1. P-3m1 Sb2Te(0001) on I23 Bi12SiO20(110): ML-r²SCAN+rVV10 with HSE06 band edges (remark: this method failed a lab check) Schottky barrier height for electrons 1.45 eV
2. Mo3Al6Si4 (space group P63/mmc), (20-23) surface: ML-r2SCAN work function 4.37 eV